ML-r2SCAN+rVV10 gives a dilute Ti solute in As [R-3m] a heat of solution from its element of -0.3 eV.